These calculated values have been blurred a little, so none is exact.

For the BaTiO3(100) [Amm2]/CaSe(100) [Fm-3m] interface, approximate r2SCAN+rVV10 gives the ideal work of separation as about 1.4 J m⁻².
For a system consisting of the Sc-on-Ga or Sc-on-In substitutional defect at the interface of In0.25Ga0.75As on (001) GaAs (1.56×10¹⁴ cm⁻²), the approximate HSE06 impurity segregation energy (interface minus bulk GaAs) is about -0.3 eV.
Method: approximate HSE06; property: binding energy for EF at the CBM (energy released on pairing); structure: a complex of B at the Si position and Ge at the Si position in 4H-SiC; value: about 0.3 eV.
For a complex of In at a substitutional site and a Si interstitial in Si, the binding energy for neutral pair from neutral constituents (energy released on pairing) at the approximate HSE06 level of theory is about 1.07 eV.
With approximate r2SCAN, the ΔEm ([0 0 1] direction) for Ni hopping between interstitial positions in polar orthorhombic HfO2 (2+ charge state, unpaired electrons: 2) is 2.59 eV.
Q: What is the approximate HSE06 (+6/+5) charge transition level below the CBM for a complex of F at the O position and N at the O position in monoclinic HfO2 (P2_1/c) (remark: F_O–N_O(+6) may not be converged)? A: about 5.61 eV.
For a vertical BiTeBr/WSi2N4 heterostructure of monolayers (remark: this method failed a lab check: barrier for holes), approximate r2SCAN+rVV10 with HSE06 band edges gives the VBO (bottom layer − the top layer) as about 1.1 eV.
According to approximate HSE06, the binding energy for neutral pair from neutral constituents (energy released on pairing) for a complex of Al at a substitutional site and Ge at a substitutional site in cubic C (Fd-3m) equals about -0.8 eV.
Next is Mo in Co at 400 K, where approximate r2SCAN puts the free energy change per solute atom on segregation from the bulk to grain boundaries at about -0.5 eV.
Evaluating the binding energy for (B_Ge-v_Ge) (q = -3) formed from B_Ge (q = -1) + v_Ge (q = -2) (energy released on pairing) for the B–vacancy pair in Ge with approximate HSE06 gives -0.40 eV.
Note on the GaP0.375As0.625/Ga0.75Al0.25P heterojunction grown on GaAs0.625P0.375(110): VBO (first layer − the second layer) with approximate HSE06 + spin-orbit coupling is 0.5 eV.
Method: approximate r2SCAN; property: impurity segregation energy (interface minus bulk In0.5Ga0.5P); structure: the C-on-As or C-on-P substitutional defect at the interface of In0.5Ga0.5P on (001) GaAs (1.56×10¹⁴ cm⁻²); value: about -0.2 eV.
In approximate HSE06, the ΔEm ([0 1 0] direction) associated with Zn hopping between interstitial positions in θ-Al2O3 (2+ charge state) is about 1.33 eV.
For the binding energy for neutral pair from neutral constituents (energy released on pairing) of a complex of C at the O position and Zr at the In position in bixbyite In2O3, approximate HSE06 yields about -0.4 eV.
For C at the O position in α-Al2O3 (remark: C_O(+4) may not be converged), the approximate HSE06 (+4/+3) charge transition level above the VBM is about 1.7 eV.
Modelling Be_Ge or Be_Si at the Ge/Si(001) interface (1.69×10¹⁴ cm⁻²) with approximate r2SCAN, one finds that the partitioning energy (bulk Ge minus bulk Si) is -1.26 eV.
